Estimates for ideal, clean interfaces

Cmc21 WP2 (111)/P-3m1 HfSe2 (0001) interface by estimated r2SCAN+rVV10 (remark: this method failed a lab check: work of separation) -> work of separation W_sep 0.43 J/m2
Cr (110) deposited on YSi (010) by estimated r2SCAN+rVV10 (remark: this method has passed no lab check, and failed one on pairs that react) -> work of separation W_sep 2.5 J/m2
Os(0001) on VSi-ended V3Si(001) (A15 structure) by estimated r2SCAN+rVV10 (remark: this method has passed no lab check, and failed one on pairs that react) -> work of separation W_sep 5.91 J/m2
Pm-3n Cr3Si(110) on Cmcm BaPd(010) by estimated r2SCAN+rVV10 -> work of separation W_sep 2.05 J/m2
Im-3m Cs (110)/Fm-3m HfN (100) interface by estimated r2SCAN+rVV10 -> work of separation W_sep 0.36 J/m2
P63/mmc Cd (10-10)/P63/mmc WSe2 (0001) interface by estimated r2SCAN+rVV10 (remark: this method failed a lab check: work of separation) -> work of separation W_sep 0.44 J/m2
P-3m1 SrMg2As2 (0001)/I4/mmm Li2CN2 (100) interface by estimated r2SCAN+rVV10 -> work of separation W_sep 0.68 J/m2
Fm-3m Pt (100)/Pnma CoB (110) interface by estimated r2SCAN+rVV10 -> work of separation W_sep 4.63 J/m2
I4/mmm TiAl3 (001)/P2/c GdTaO4 (001) interface by estimated r2SCAN+rVV10 (remark: this method failed a lab check: work of separation) -> work of separation W_sep 1.87 J/m2
P63/mmc Hf (10-10)/I4/mmm Gd2BiO2 (103) interface by estimated r2SCAN+rVV10 -> work of separation W_sep 2.98 J/m2
R-3m Ba3Nb2O8 (01-12)/Cmc21 Sr2Nb2O7 (010) interface by estimated r2SCAN+rVV10 -> work of separation W_sep 1.08 J/m2
Cmcm V2B3 (010)/Im-3m K (110) interface by estimated r2SCAN+rVV10 -> work of separation W_sep 0.71 J/m2
Pnma SrCaGe (001)/F-43m CuI (111)A interface by estimated r2SCAN+rVV10 -> work of separation W_sep 0.82 J/m2
Im-3m V (110)/P63/mmc CuS (0001) interface by estimated r2SCAN+rVV10 -> work of separation W_sep 4.98 J/m2
Im-3m Li (111)/R-3m BaTiF6 (11-20) interface by estimated r2SCAN+rVV10 (remark: this method failed a lab check: work of separation) -> work of separation W_sep 1.45 J/m2
Pm-3m AuZn (110)/P-4m2 HgCdTe2 (001) [zincblende (100)] interface by estimated r2SCAN+rVV10 (remark: this method failed a lab check: work of separation) -> work of separation W_sep 0.68 J/m2